Estimated by a model fitted to DFT

According to surrogate r²SCAN, the K–vacancy pair moving on the Zn sublattice in OZn (3- charge state) has a migration barrier of 1.49 eV.

According to surrogate r²SCAN, boron interstitial migration in bulk 2H-WSe2 (P6_3/mmc) (1- charge state) has a migration barrier of 1.25 eV.

At the ML-HSE level, bromine interstitial migration in zinc blende CdTe (F-43m) (1+ charge state) shows a migration barrier of 0.67 eV.

At the ML-estimated r²SCAN level, migration of the As_O–Vac_O pair in corundum Al2O3 (R-3c) (1- charge state) shows a migration barrier of 4.81 eV.